{"compound": "Sr2IrPt3Al4", "space_group": "P-4m2", "method": "ML-r2SCAN", "longitudinal wave velocity [km/s]": 4.28}
{"compound": "InK₇Se₈Zn₄", "space_group": "Pm, no. 6", "method": "ML-r2SCAN shifted to the HSE06 gap", "theoretical maximum power conversion efficiency of a 0.5 μm thick solar cell from direct absorption [%]": 9.6}
{"compound": "Bi₂LaSb₂", "space_group": "Cmcm, no. 63", "method": "ML-r2SCAN+rVV10", "ε_2 at 1.25 eV excluding the intraband (Drude) term": 31.6}
{"compound": "NdO2", "space_group": "P-1", "system": "at 300 K", "method": "ML-r2SCAN+rVV10", "median group velocity of heat-carrying phonons [km/s]": 2.76}
{"compound": "PoOF2", "space_group": "Pca21", "method": "ML-r2SCAN+rVV10 and r2SCAN", "sum of IR intensities [km/mol]": 2329}
{"compound": "In₅Y", "space_group": "P6/mmm, no. 191", "method": "ML-r2SCAN", "vibrational Helmholtz free energy at 200 K [meV per atom]": -27.1}
{"compound": "Ge₄Ho₃Ni₄", "space_group": "P4/mmm, no. 123", "method": "ML-r2SCAN", "ε_2 at 5 eV excluding the intraband (Drude) term": 9.4}
{"compound": "GePd₈", "space_group": "I4/mmm, no. 139", "method": "ML-r2SCAN", "ε_2 at 2 eV excluding the intraband (Drude) term": 18.7}
{"compound": "AlCa₂GaSc₅Si", "space_group": "R3̄m, no. 166", "method": "ML-r2SCAN", "imaginary part of the dielectric constant at a wavelength of 633 nm": 16.4}
{"compound": "AgBa₂In", "space_group": "P2₁/m, no. 11", "method": "ML-r2SCAN", "ε_2 at 5 eV excluding the intraband (Drude) term": 3.65}
{"compound": "Cr₂La₆SiTe₃", "space_group": "C2/m, no. 12", "method": "ML-r2SCAN+rVV10", "lowest Drude plasma frequency [eV]": 0.98}
{"compound": "AgFeNi", "space_group": "Pmn2₁, no. 31", "method": "ML-r2SCAN", "average interband dielectric loss factor ε″ over the 800–2500 nm band": 27.8}
{"compound": "C₄H₆O₃S₂", "space_group": "P2₁/c, no. 14", "system": "300 K", "method": "ML-r2SCAN+rVV10", "phonon thermal conductivity (κ_ph) [W/m·K]": 1.55}
{"compound": "As₂La₂O", "space_group": "Pm, no. 6", "method": "ML-r2SCAN+rVV10", "ρ_0 × λ [×10⁻¹⁶ Ω m²]": 273}
{"compound": "Cu₄LaTa", "space_group": "Cmcm, no. 63", "method": "ML-r2SCAN", "ε_2 at 1.25 eV excluding the intraband (Drude) term": 34.4}
{"compound": "BiIn₄Sn₅", "space_group": "P4/mmm, no. 123", "method": "ML-r2SCAN", "total DOS at the Fermi energy calculated with SOC [per eV per atom]": 0.505}
{"compound": "AlAsSb (Sb content 43.75%)/SiGe (Ge content 68.75%), coherently strained to (110)-oriented In₀.₁₂₅Ga₀.₈₇₅P", "method": "ML-HSE06+SOC", "estimated bandgap of AlAs₀.₅₆₂₅Sb₀.₄₃₇₅ [eV]": 0.63}
{"compound": "HfPd₁₅Sr₁₄Y₇Zn", "space_group": "P1̄, no. 2", "method": "ML-r2SCAN", "lowest plasmon excitation energy [eV]": 9.2}
{"compound": "Mo2Ga5", "space_group": "P4/mbm", "method": "ML-r2SCAN", "vibrational Helmholtz free energy at 298 K [meV per atom]": -22}
{"compound": "As₂MnNbO₆", "space_group": "P1̄, no. 2", "method": "ML-r2SCAN+U+rVV10", "largest atomic magnetic moment [μ_B]": 4.2}
{"compound": "Ag2MnO3", "space_group": "C2/m", "system": "at 300 K", "method": "ML-r2SCAN+U", "phonon thermal conductivity (κ_ph) [W/m·K]": 5.9}
{"compound": "CrGa₄Ge", "space_group": "C2/m, no. 12", "method": "ML-r2SCAN", "elastic anisotropy index Aᵁ": 1.00}
{"compound": "FeLi₂O₈W₂", "space_group": "Cm, no. 8", "system": "300 K", "method": "ML-r2SCAN+U", "percent 4-phonon contribution to τ⁻¹ of heat-carrying phonons": 7.3}
{"compound": "Cu₂H₈Sn₃", "space_group": "C2/m, no. 12", "method": "ML-HSE06", "estimated minimum direct energy gap [eV]": 1.66}
{"compound": "K6Li3InSb4", "space_group": "P63/mmc", "method": "ML-r2SCAN+SOC", "conduction-band spin splitting [meV]": 0.0}
{"compound": "NdO₆SbSn", "space_group": "P3̄1c, no. 163", "method": "ML-r2SCAN", "remark": "4f levels left out", "estimated smallest same-k valence-to-conduction gap with SOC [eV]": 4.06}
{"compound": "tin dioxide (100) with a strontium titanate (110) overlayer", "method": "ML-r2SCAN+rVV10", "minimum interfacial distance [angstrom]": 1.98}
{"compound": "O₆PbY₂Zn", "space_group": "P2₁/c, no. 14", "method": "ML-r2SCAN shifted to the HSE06 gap", "long-wavelength limit of the optical refractive index n_∞": 2.12}
{"compound": "Ba₂PdSn₄Y₃", "space_group": "P4̄m2, no. 115", "method": "ML-r2SCAN", "formation energy with SOC [eV per atom]": -0.79}
{"compound": "SbTe₃", "space_group": "P4/mmm, no. 123", "method": "ML-r2SCAN+rVV10", "13 component of the elastic stiffness tensor in Voigt notation [GPa]": 32}
{"compound": "ordered Cs₀.₅Rb₀.₅Sc₂Ag₃Te₅", "space_group": "P2₁/m, no. 11", "method": "ML-r2SCAN+rVV10", "hole effective mass along the c axis [m_e]": 1.16}
{"compound": "Ag2ScBSe4", "space_group": "Pmn21", "method": "ML-r2SCAN+rVV10", "highest zone-centre LO frequency [cm-1]": 555}